Surrogate-model predictions for possibly hypothetical materials (not first-principles results):

We ran ML-HSE06 with spin–orbit coupling on the Al0.125Ga0.875As0.25P0.75/InxAl1−xAs (x = 0.75) heterojunction on a (001) Al0.5625Ga0.4375As substrate (remark: this method failed a lab check) and found that its conduction-band offset (In0.75Al0.25As minus Al0.125Ga0.875As0.25P0.75) is -0.37 eV.
When Sr vacancy (V_Sr) diffusion in Sr(NO3)2 (P21/c, no. 14) (ion charge: 2, path: the easiest) is calculated with ML-r2SCAN+rVV10 on a learned potential's paths, the diffusion barrier is 1.74 eV.
When Zr4WZn3 (P4/mmm, no. 123) is calculated with ML-r2SCAN, the shear modulus G is 47.9 GPa.
When In0.4375Al0.5625As0.25Sb0.75/ZnTe on CdSe0.6875Te0.3125(110) is calculated with ML-HSE06 with spin–orbit coupling (remark: this method failed a lab check), the conduction-band offset (ZnTe minus In0.4375Al0.5625As0.25Sb0.75) is 0.36 eV.
When Ca(111) on MoN(10−10) (δ-MoN structure) is calculated with ML-r2SCAN+rVV10 (remark: this method failed a lab check), the work of separation is 2.24 J/m^2.
We ran ML-r2SCAN and r2SCAN+rVV10 on Co3PBr7 (P3m1, no. 156) and found that its low-frequency dielectric constant is 7.9.
When the (31-2) Ag2GeO3 surface (C2/c, no. 15) is calculated with ML-r2SCAN, the ionization energy is 5.93 eV.
We ran ML-r2SCAN+rVV10 on defect chalcopyrite ZnIn2Te4(100) on top of tetragonal GeO2(110) (remark: this method failed a lab check) and found that its work of separation is 0.44 J/m^2.
We ran ML-r2SCAN+rVV10 with HSE06 band edges on the rock-salt LaBi(100)/tetragonal Cu2ZnSiTe4(103) interface, coincidence cell 3 (remark: this method failed a lab check) and found that its Φ_Bn is 0.46 eV.
We ran ML-r2SCAN on the (11-3) surface of Sr2La2Co3SbO12 (C2/m) and found that its E_surf is 1.24 J/m^2.
We ran ML-r2SCAN+rVV10 on PdCu2Be3 (Immm, no. 71) and found that its ΔE_f is -0.21 eV per atom.
We ran ML-r2SCAN on Sc5Os2O12 (C2/m) and found that its ΔE_f is -2.88 eV per atom.
We ran ML-r2SCAN+rVV10 on Pd(111) on TiSi(210) (remark: this method failed a lab check) and found that its work of separation is 4.26 J/m^2.
When paired Li-on-Sc and Sc-on-Li antisites in LiScS2 (Pna21, no. 33) (charge: 0) is calculated with ML-r2SCAN, the antisite pair formation energy (nearby sites) is 0.92 eV.
We ran ML-r2SCAN on NaCaCuF6 (P312, no. 149) and found that its ΔE_f is -2.83 eV per atom.
When Cu4CoSn2S7 (C2, no. 5) is calculated with ML-r2SCAN, the valence-band hole effective mass is 1.04 mₑ.
When Ca3MoO5 (P63/mmc, no. 194) is calculated with ML-r2SCAN, the predicted band gap is 0.17 eV.
When Mn3Sn4Ge2S12 (Pbcn, no. 60) is calculated with ML-r2SCAN, the CBM effective mass is 0.82 mₑ.
We ran ML-r2SCAN+rVV10 on amorphous Sn64Ga25Zn7Al4 oxide (remark: a learned potential made the glass) and found that its Young's modulus of elasticity is 129 GPa.
We ran ML-r2SCAN+rVV10 on Sn6TeSe3S2 (C2/m, no. 12) and found that its ħω_p is 1.05 eV.
When a film of crystalline MnTaN2 on amorphous ZrO2 is calculated with ML-r2SCAN (remark: a learned potential made the glass; this method failed a lab check), the metal gate effective work function is 3.81 eV.
When amorphous WSiAsSe (atomic ratio W:Si:As:Se = 14:11:31:44) is calculated with ML-r2SCAN+rVV10 (remark: a learned potential made the glass), the Young's modulus of elasticity is 25.0 GPa.
We ran ML-r2SCAN on Ti2Ge3Te (Cmcm, no. 63) and found that its B_0 is 84 GPa.
When the (100) LaPd2As surface (Pnma, no. 62) is calculated with ML-RPBE, the DFT-RPBE adsorption energy E_ads of O is -1.07 eV.
When Lu2VO5 (C2/m, no. 12) is calculated with ML-r2SCAN+U, the ΔE_f is -3.42 eV per atom.
When TeZn2Al4 (P21/m) is calculated with ML-r2SCAN, the B_0 is 60 GPa.
When a film of largely disordered NiRh on amorphous HfSiO4 is calculated with ML-r2SCAN (remark: a learned potential made the glass; this method failed a lab check), the metal gate effective work function is 4.92 eV.
We ran ML-r2SCAN on the (10-2) ScGaO surface (P21/c, no. 14) and found that its E_surf is 0.90 J/m^2.
We ran ML-r2SCAN+rVV10 on Sc2NiAs (Cmcm) and found that its predicted band gap is 0.00 eV.
When the neutral Ir vacancy in Ca3Mn3Al6Fe4Ir4 (Pm, no. 6) (Ir-rich) is calculated with ML-r2SCAN, the energy of formation is 2.28 eV.
When SrMgF6 (R-3, no. 148) is calculated with ML-r2SCAN+U (remark: without LO-TO splitting), the highest-frequency Γ mode without LO–TO splitting is 544 cm^-1.
When CsZnH3 (P21/c, no. 14) is calculated with ML-r2SCAN, the valence-band hole effective mass is 1.90 mₑ.